Surrogate-model predictions

Formula	Method	Remark	W_sep [J m-2]
film of Ag2F(01-11) on Ni3Sn4(001)	ML-r2SCAN+rVV10	-	1.5
P-3m1 PtSe2(0001) on P63/mmc Nd(0001)	ML-r2SCAN+rVV10	-	2.42
film of B13C2(01-12) on Bi2GeO5(100)	ML-r2SCAN+rVV10	this method failed a lab check: work of separation	3.45
C2/m NbAs2(20-1) on P63mc CdSe(10-10)	ML-r2SCAN+rVV10	this method failed a lab check: work of separation	0.83
film of NbRuSb(110) on GeS(001)	ML-r2SCAN+rVV10	-	1.48
P-62m TaN(10-10) on Pnnm CaBr2(110)	ML-r2SCAN+rVV10	this method failed a lab check: work of separation	0.71
P63/mmc Mo2GaC(0001) on P43212 Cu2S(100)	ML-r2SCAN+rVV10	this method failed a lab check: work of separation	2.6
Fm-3m ZrO2(111) on P4/nmm BaHCl(001)	ML-r2SCAN+rVV10	-	0.52
I4/mmm In(101) on F-43m TiPtGe(100)	ML-r2SCAN+rVV10	this method failed a lab check: work of separation	2.03
film of Ti3InN(111) on Na2S(111)	ML-r2SCAN+rVV10	this method failed a lab check: work of separation	0.59
film of CoAl(111) on NiAl(111)	ML-r2SCAN+rVV10	-	6.07
Cmcm Nb2B3(010) on R-3m GeSb2Te4(0001)	ML-r2SCAN+rVV10	this method failed a lab check: work of separation	2.12
Zr(0001) coating on WO3(001) (monoclinic tungsten trioxide structure)	ML-r2SCAN+rVV10	this method failed a lab check: a work of adhesion's change between two substrates	3.44
film of CoAl2O4(100) on Zn3P2(001)	ML-r2SCAN+rVV10	-	1.26
film of NbAs(001) on V3Sn(100)	ML-r2SCAN+rVV10	-	4.86
film of Pd16S7(110) on Hf2Te(001)	ML-r2SCAN+rVV10	-	2.27
film of Cu(100) on AgGaSe2(101)	ML-r2SCAN+rVV10	this method failed a lab check: work of separation	1.49
Fddd TiSi2(111) on Fm-3m RbBr(100)	ML-r2SCAN+rVV10	this method failed a lab check: work of separation	0.31
P6/mmm TiB2(10-11) on Fm-3m Ir(111)	ML-r2SCAN+rVV10	-	4.72
film of Al(100) on SiC(110) (F-43m)	ML-r2SCAN+rVV10	this method failed a lab check: work of separation	2.58
film of Ti2N(111) on Al(111)	ML-r2SCAN+rVV10	-	3
Cmm2 V2MoO8(010) on P21/c LaTaO4(001)	ML-r2SCAN+rVV10	-	1.17
film of W2B(101) on TiO2(110) (P42/mnm)	ML-r2SCAN+rVV10	this method failed a lab check: work of separation	2.09
CuZn(110) coating on TiSi2(010) (C49 structure)	ML-r2SCAN+rVV10	this method has passed no lab check, and failed one on pairs that react	3.25
Cmcm HfTe5(021) on Pmmn Ag3Sn(100)	ML-r2SCAN+rVV10	-	0.66
I4/mmm In(001) on Pna21 MgSiN2(100)	ML-r2SCAN+rVV10	this method failed a lab check: work of separation	1.13
film of Sr2ZnN2(001) on NaInS2(10-14)	ML-r2SCAN+rVV10	-	1.05
film of Ta(110) on β-Co(110)	ML-r2SCAN+rVV10	-	4.56
film of Cu(100) on NdAlO3(01-12)	ML-r2SCAN+rVV10	this method failed a lab check: work of separation	1.09
film of Nb2C(100) on ZrN(100)	ML-r2SCAN+rVV10	-	3.33
film of monoclinic MoO2(100) on Sr2Ru3O10(100)	ML-r2SCAN+rVV10	-	1.62
Pm-3n V3Sb(110) on P21/m Nb2Se3(10-1)	ML-r2SCAN+rVV10	-	2.96